{"compound": "Sn3Zn6Ca2", "space_group": "No. 189", "method": "ML-DFT-r2SCAN", "reflectivity (550 nm) [%]": 57.6}